Output of a DFT surrogate for real and hypothetical materials (not first-principles results)

According to ML-HSE, TiBaTeO6 in P312 has an electronic dielectric constant of 3.46.